Pb15NiS48 in P1 by ML-r2SCAN+rVV10 shifted to the HSE06 gap → predicted onset above band gap 0.133 eV
Ca4SiP4 in P4_2/nmc by ML-r2SCAN+rVV10 shifted to the HSE06 gap → predicted onset above band gap 0.735 eV
C3H6BiF9O in P21/c by ML-r2SCAN shifted to the HSE06 gap+SOC → predicted onset above band gap 0.050 eV
KCu2H3 in Cmcm by ML-r2SCAN shifted to the HSE06 gap → predicted onset above band gap 0.117 eV